Rough figures, taken from calculations and perturbed at random

| Formula | Symmetry | System | Theory | E_bind for Mg_{Hf}[-2] + Si_{Hf}[0] → (Mg_{Hf}-Si_{Hf})[-2] (energy cost of separating the pair) [eV] |
|---|---|---|---|---|
| HfO2 | Pca21, no. 29 | magnesium substituting for hafnium adjacent to silicon substituting for hafnium | approximate HSE | 0.22 |